Task: estimate the ML-r2SCAN+rVV10 result for C2221 Y3TaO7(100) on P63mc BeO(11-20).
Answer: shortest film–substrate distance 1.59 Å

Task: estimate the ML-r2SCAN+rVV10 result for the Cmcm BaZnOS(010)/C2/c SrGa₄O₇(100) interface.
Answer: shortest film–substrate distance 2.23 Å

Task: estimate the ML-r2SCAN+rVV10 result for the P6₃/mmc Mg(0001)/I4/mmm Ca₄As₂O(101) interface.
Answer: shortest film–substrate distance 2.63 Å

Q: What does ML-r2SCAN+rVV10 give for Fm-3m Pt(111) on C2/m Lu2Si2O7(110)?
A: The shortest film–substrate distance is 2.14 Å.

Task: estimate the ML-r2SCAN+rVV10 result for the F4̄3m BP(111)B/P3₂21 SiO₂(101̄0) interface.
Answer: shortest film–substrate distance 1.39 Å

Task: estimate the ML-r2SCAN+rVV10 result for the P4/mmm TiAl(101)/Pm3̄m VTa₃(110) interface.
Answer: shortest film–substrate distance 2.64 Å

Q: What does ML-r2SCAN+rVV10 give for the C2/c Al₂Ge₂O₇(111̄)/P3̄m1 CaMg₂Bi₂(0001) interface?
A: The shortest film–substrate distance is 1.92 Å.

Task: estimate the ML-r2SCAN+rVV10 result for Fm-3m NbN(100) on P2/c NiWO4(010).
Answer: shortest film–substrate distance 2.09 Å

Q: What does ML-r2SCAN+rVV10 give for the P4/nmm SrHBr(001)/P2₁/c ZrO₂(110) interface?
A: The shortest film–substrate distance is 2.79 Å.

Q: What does ML-r2SCAN+rVV10 give for the C2/c MgGeO₃(110)/Cmce LaOS(110) interface?
A: The shortest film–substrate distance is 2.18 Å.

Q: What does ML-r2SCAN+rVV10 give for Pm-3m BaMoO3(100) on Fm-3m K2PdCl6(111)?
A: The shortest film–substrate distance is 2.50 Å.

Task: estimate the ML-r2SCAN+rVV10 result for the Immm Rb₂PtS₂(011)/P4₂/mnm SnO₂(100) interface, lattice match 3.
Answer: shortest film–substrate distance 2.71 Å

Q: What does ML-r2SCAN+rVV10 give for the Cmcm ScGe₂(001)/Fm3̄m ThGe(100) interface?
A: The shortest film–substrate distance is 2.57 Å.

Task: estimate the ML-r2SCAN+rVV10 result for the I4/mcm Nb₅Ge₃(110)/Fm3̄m Cu(111) interface, lattice match 3.
Answer: shortest film–substrate distance 2.42 Å

Q: What does ML-r2SCAN+rVV10 give for the Fm3̄m PbSe(100)/P3̄m1 SrZn₂P₂(0001) interface?
A: The shortest film–substrate distance is 2.58 Å.

Task: estimate the ML-r2SCAN+rVV10 result for the P6₃/mmc Sr(101̄0)/P6₃/mcm Ti₅Si₃(0001) interface, lattice match 2.
Answer: shortest film–substrate distance 3.03 Å

Task: estimate the ML-r2SCAN+rVV10 result for the P6̄2m TaN(112̄0)/Fm3̄m TaN(100) interface.
Answer: shortest film–substrate distance 2.06 Å

Q: What does ML-r2SCAN+rVV10 give for the P4₂/mnm MnF₂(100)/R3̄m YOF(0001) interface, lattice match 2?
A: The shortest film–substrate distance is 2.07 Å.

Task: estimate the ML-r2SCAN+rVV10 result for the I4₁md NbP(001)/Pnma MgB₄(100) interface.
Answer: shortest film–substrate distance 2.27 Å

Task: estimate the ML-r2SCAN+rVV10 result for the Pm3̄m MgPd(110)/Fdd2 Sr₃P₄(100) interface.
Answer: shortest film–substrate distance 2.41 Å

Task: estimate the ML-r2SCAN+rVV10 result for the R3̄m Bi₂Te₃(0001)/P6₃/mmc Hf(0001) interface.
Answer: shortest film–substrate distance 2.80 Å

Task: estimate the ML-r2SCAN+rVV10 result for the P6₃/mmc Cr₂AlC(0001)/Fd3̄m ZrW₂(100) interface.
Answer: shortest film–substrate distance 2.50 Å

Task: estimate the ML-r2SCAN+rVV10 result for the Pnma IrSi(011)/Fd3̄m ZnGa₂O₄(110) interface, lattice match 4.
Answer: shortest film–substrate distance 1.64 Å

Task: estimate the ML-r2SCAN+rVV10 result for the I4̄2d CuPN₂(101)/F4̄3m CdS(110) interface.
Answer: shortest film–substrate distance 2.10 Å